Surrogate-model predictions

Q: What does ML-predicted HSE give for the (Va_C + B_C) complex in C (Fd3̄m, cubic)?
A: The binding energy (positive if they attract) (B_C(-1) + v_C(0) → B_C–v_C(-1)) is 2.33 eV.

Q: What does ML-HSE give for migration of the vanadium interstitial in HfO₂ (P2₁/c, monoclinic) (monoclinic, doubly positive)?
A: The migration barrier is 2.91 eV.